Surrogate-model predictions

Formula; Space group; System; Functional; Remark; Result
monoclinic HfO2; P21/c; Fe substituting for Hf adjacent to one N atom in place of a host O atom; estimated HSE06; shallow levels aren't counted; thermodynamic charge transition level (-1/-2) from the valence band 2.31 eV
bulk hexagonal BN; -; substitutional Na on the B site and a single Be interstitial side by side; estimated HSE06; -; binding energy associated with Na_B(-2) + Be_i(+2) → Na_B–Be_i(0) 5.27 eV
4H-SiC; P63mc; 1NN complex of one O atom in an interstitial position with the Ni_i defect; estimated HSE06; -; charge-conserving binding energy for Ni_i(+1) + O_i(+1) → Ni_i–O_i(+2) 0.91 eV
α-Al2O3; R-3c; substitutional Y on the Al sublattice next to interstitial F; ML-predicted HSE06; -; binding energy of the complex formed via Y_Al(0) + F_i(-1) → Y_Al–F_i(-1) 0.7 eV
wurtzite GaN; -; Hf_Ga-Hf_Ga pair; ML-HSE06; -; binding energy (Fermi level at mid-gap) -0.37 eV
MoS2; P63/mmc; Ru migration by the interstitial mechanism, bulk 2H, charge +1; surrogate r2SCAN; -; migration enthalpy 1.27 eV
cassiterite (SnO2); -; Ge on Sn's site next to Sc on Sn's site; ML-HSE06; -; binding energy of the pair in charge state +1 0.45 eV
β-Si3N4; P63/m; Ge on Si's site next to Nb on Si's site; ML-estimated HSE06; -; binding energy of the -2 complex 0.91 eV
rhombohedral LaAlO3; R-3c; single As atom replacing La adjacent to the Li-on-Al substitution; surrogate HSE06; -; binding energy (positive if they attract) (between neutral defects) 4.22 eV
zinc-blende GaAs; F-43m; In on the Ga site next to a Na atom occupying a Ga site; surrogate HSE06; -; binding energy (positive if they attract) (between neutral defects) 0.06 eV
α-quartz SiO2; -; C_O-Lu_Si complex; estimated HSE06; -; binding energy for C_O(+2) + Lu_Si(+1) → C_O–Lu_Si(+3) 5.08 eV
monoclinic ZrO2; P21/c; Sn on Zr's site next to interstitial vanadium (V, which isn't a vacancy); ML-HSE; -; E_b for Sn_Zr²⁻ + vanadiumᵢ⁰ → (Sn_Zr–vanadiumᵢ)²⁻ (isolated defects minus complex) 0.5 eV
2H-WS2; -; Y_W substitutional defect as a nearest neighbour of one Sn atom in place of a host W atom; ML-HSE06; shallow levels aren't counted; CBM-referenced depth of ε(-2/-3) 0.27 eV
wurtzite AlN; P63mc; Ca on Al's site next to interstitial Fe; ML-predicted HSE06; shallow levels aren't counted; distance of the +1/0 level below the conduction band 3.72 eV
silicon; -; interstitial F directly beside Ni at an interstitial site; surrogate HSE06; -; binding energy (positive if they attract) (Fermi level at the conduction band's bottom) 0.36 eV
GeO2; -; Fe on the Ge site paired with a Ge vacancy in the 0 charge state, rutile; surrogate r2SCAN; -; migration barrier 2.92 eV
SiGe, ordered as zinc blende (the real alloy is random); -; Mg on Ge's site next to interstitial F; ML-estimated HSE06; shallow levels aren't counted; transition level above valence band (+1/-1) 0.26 eV
zinc-blende AlAs; F-43m; Se on the As sublattice paired with substitutional N on the As site at nearest-neighbour distance; surrogate HSE06; -; energy released by the reaction N_As(0) + Se_As(+1) + 2 e⁻ → N_As–Se_As(-1) 0.11 eV
Ga2O3; -; Fe on interstitial sites carrying total charge +1, β-phase; ML-HSE06; -; long-range migration barrier 0.13 eV
alpha-CaF2; -; C on Ca's site next to Ga on Ca's site; ML-HSE06; shallow levels aren't counted; transition level above valence band (+3/+1) 4.73 eV
ZrSiO4; -; Ge interstitial in charge state 0, zircon-type; estimated r2SCAN; -; rate-limiting migration barrier 0.62 eV
zinc-blende ZnTe; -; Ni_i interstitial beside Ca at a Zn site; ML-estimated HSE06; -; binding energy with pair and constituents neutral 0.17 eV